Predictions of a model fitted to DFT for materials that may not exist (not simulated directly)

When Cd₂Hg₄As₆O₂₁ [P2₁/c] is calculated with ML-r2SCAN meta-GGA, the elastic constant (C12) is 58 GPa.
When TlMn2Se4 [Fd-3m] is calculated with ML-r2SCAN meta-GGA, the daylight through a 10 nm film is 49.6 %.